## Er6Sn2GeI2Cl4 [P6_3mc]
ML-HSE06+D3 results
E_f: -1.60 eV atom⁻¹